Estimates, from a fitted model

# ML-estimated lattice part of the thermal conductivity [W/m·K]; ML-estimated formation enthalpy [eV/atom]; ML-estimated melting point [K]; ML-estimated polycrystalline bulk modulus [GPa]; ML-estimated modulus of rigidity [GPa]
CuIn0.32Al0.68Te2 | 3.98, -0.42, 1200, 49, 22
P1 Sb3 Sr3 Zn3 | 1.46, -0.78, 1400, 47, 25
KSmO0.06S1.94 | 2.66, -2.15, 1800, 45, 28
TiOS | 4.44, -2.31, 1600, 90, 46
Sr0.98Mn3.95Fe0.05Sb12.08 | 1.23, -0.24, 1000, 55, 33
FeO0.01Sb1.99Te | 1.97, -0.18, 1000, 54, 33
Ge1.01Se0.25S0.75 | 2.00, -0.34, 870, 38, 22
Ca3.68Gd0.32Bi3 | 1.04, -0.98, 1500, 41, 22
SmSnB | 8.3, -0.67, 1900, 90, 63
Ni1 P6 Ru1 | 16.3, -0.44, 1400, 150, 90
La0.9Pt0.3Ir3.7Sb12 | 2.19, -0.46, 1500, 110, 54
SmRh2B2 | 12.6, -0.73, 1900, 170, 59
Ge1 In1 Se3 | 1.94, -0.50, 1000, 38, 17
As4 Rb8 Ti1 | 0.465, -0.60, 950, 18, 7.2
Ba1 Te2 Tl2 | 0.77, -0.93, 1200, 25, 13
Ge3 Na2 O10 Zr1 | 1.97, -2.37, 1500, 73, 38
CaGd3Zn2As5 | 1.46, -1.15, 1700, 64, 39
Ag0.92InZn0.08Se2 | 0.420, -0.47, 1100, 46, 14
Br3 Ge1 Ni3 | 1.87, -0.51, 790, 39, 17
CsAg5O3 | 0.92, -0.42, 960, 41, 11
Ba3 Ge1 O5 | 1.20, -2.84, 2000, 75, 37
Ga3Ni | 1.87, -0.31, 800, 100, 53
Ta0.81Ni0.9Pd0.1Sb | 2.98, -0.34, 1500, 130, 55
NbSnO | 7.8, -1.44, 1600, 120, 57
NdZnAl2 (P4/nmm) | 4.87, -0.50, 1400, 73, 48
Cd1 Cs2 Ge3 Te8 | 0.417, -0.46, 820, 15, 9
Ga1 Ge1 Se3 | 2.61, -0.54, 980, 40, 19
cubic Re1 Se1 Te1 (F-43m, no. 216) | 10.4, -0.33, 1600, 80, 47
Pt0.99Rh0.01As2 | 19.0, -0.61, 1600, 210, 100
Ca3GaSb3 | 1.29, -0.92, 1400, 41, 24
ZrNiO | 9.9, -1.88, 1900, 180, 80
Ca5Hg6Sn2 | 1.14, -0.60, 1100, 45, 22